Estimates, from a fitted model

Each compound, then its ML-estimated lattice contribution to the thermal conductivity [W/(m K)]
SbHCl, 1.49
SmGeNi, 3.42
RbGdSiS4, 1.20
Ta1.5Fe0.5P, 10.8
Co3La4 (I-43d), 1.69
GeSb4O7, 1.87
Nb0.817Ta0.043CoSb, 3.94
Mg2.82Zn0.18Sb1.5Bi0.49Te0.01, 0.76
Li5Al2Si6, 5.9
BaLi2Te2, 2.12
SmGd3As4, 4.99
VFe2Co, 34.1
ZrGeRu2 (Fm-3m), 8.3
Bi0.11Sb1.89Te2S, 0.80
EuZn2N2, 6.6
InMoAu, 3.62